According to ML-r2SCAN+rVV10, P42/nmc ZrO2(001) on Fm-3m PbTe(111) (remark: this method failed a lab check) has a work of separation W_sep of 0.3 J/m².